Estimates for ideal, clean interfaces

surrogate r²SCAN+rVV10 run on Ti5Al2C3 (0001) [R-3m] on top of Al (110) [Fm-3m] finished: interfacial work of separation = 3.52 J m-2
surrogate r²SCAN+rVV10 run on OsSi (100) [P213] on top of CaIn2P2 (0001) [P63/mmc] finished: interfacial work of separation = 2.63 J m-2
surrogate r²SCAN+rVV10 run on Pb2OClF (010) [Cmme] on top of Ba2MgWO6 (100) [Fm-3m] finished: interfacial work of separation = 0.52 J m-2
surrogate r²SCAN+rVV10 run on Pb (100) [Fm-3m] on top of Cu2HgSiTe4 (103) [I-42m] (remark: this method failed a lab check: work of separation) finished: interfacial work of separation = 0.64 J m-2
surrogate r²SCAN+rVV10 run on Fm-3m HoS(100) on P63/mmc Ti2AlC(0001) finished: interfacial work of separation = 2.31 J m-2
surrogate r²SCAN+rVV10 run on PdGe (011) [Pnma] on top of ZrGe (001) [Pnma] finished: interfacial work of separation = 1.91 J m-2
surrogate r²SCAN+rVV10 run on Tl(0001) on MgO(110) (rock salt structure) (remark: this method failed a lab check: a work of adhesion's change between two substrates) finished: interfacial work of separation = 0.92 J m-2
surrogate r²SCAN+rVV10 run on Co(0001) on ReB2(11−20) (rhenium diboride structure) (remark: this method has passed no lab check, and failed one on pairs that react) finished: interfacial work of separation = 4.61 J m-2
surrogate r²SCAN+rVV10 run on Sb2Te2Se (0001) [R-3m] on top of RbSmO2 (0001) [R-3m] finished: interfacial work of separation = 0.31 J m-2
surrogate r²SCAN+rVV10 run on ThN (100) [Fm-3m] on top of Ca2Ta2O7 (100) [Fd-3m] (remark: this method failed a lab check: work of separation) finished: interfacial work of separation = 1.65 J m-2
surrogate r²SCAN+rVV10 run on ThO2 (111) [Fm-3m] on top of P (010) [Cmce] finished: interfacial work of separation = 0.37 J m-2
surrogate r²SCAN+rVV10 run on CdSe (111)A [F-43m] on top of SrCl2 (111) [Fm-3m] finished: interfacial work of separation = 0.26 J m-2